Machine-learning estimates for real and hypothetical materials (not simulated directly):

Calculations on the point defect Dy(i) in Dy2MgS4 (C2/m, no. 12) with ML-HSE06 (remark: further charges may be stable; 4f levels left out) yield an ε(0/−1) − Ev of 3.13 eV. Calculations on a gadolinium dopant on a selenium site in Si3Se5S (P42/m, #84) with ML-HSE06 (remark: further charges may be stable; 4f levels left out) yield an ε(0/−1) − Ev of 2.30 eV. Calculations on the point defect Sr(Te) in Te2SeO7 (Pmn21, no. 31) with ML-DD-RSH-CAM (remark: further charges may be stable) yield an ε(0/−1) − Ev of 1.71 eV. With ML-r²SCAN with HSE06 band edges, we obtain for the point defect Cl(O) in zinc indate (Fd-3m, no. 227) (remark: further charges may be stable) an ε(0/−1) − Ev of 3.40 eV. Calculations on interstitial Lu in Lu4Al2O9 (P21/c) with ML-r²SCAN with HSE06 band edges (remark: further charges may be stable) yield an ε(0/−1) − Ev of 5.64 eV. Calculations on the point defect C(O) in calcium sulfate (Cmcm, no. 63) with ML-DD-RSH-CAM (remark: further charges may be stable) yield an ε(0/−1) − Ev of 6.72 eV. With ML-HSE06, we obtain for the point defect Ga(Be) in β-beryllium oxide (remark: further charges may be stable) an ε(0/−1) − Ev of 6.96 eV. Calculations on the point defect F(S) in AgMg2AlS4 (I-42m, no. 121) with ML-DD-RSH-CAM (remark: further charges may be stable) yield an ε(0/−1) − Ev of 3.50 eV.